Predictions of a model fitted to DFT for possibly hypothetical materials (not simulated directly)

compound, method, remark, result
amorphous SiSrO3/4H-SiC interface, ML-r2SCAN with hybrid band edges, a learned potential made the glass; this method failed a lab check, CBO (SiSrO3 minus 4H-SiC) 1.40 eV
amorphous B0.8Y0.2O1.5/GaN interface, ML-r2SCAN with hybrid band edges, a learned potential made the glass; this method failed a lab check, CBO (B0.8Y0.2O1.5 minus GaN) 3.77 eV